{"compound": "Co3B7O13Br", "space_group": "P-1", "system": "for T = 300 K", "method": "ML-r²SCAN+U", "κ_L (isotopically pure) [W/(m·K)]": 6.0}
{"compound": "AlB2", "space_group": "P6/mmm", "method": "ML-r2SCAN meta-GGA", "average linear thermal expansion coefficient at 300 K [×10⁻⁶ K⁻¹]": 10.6}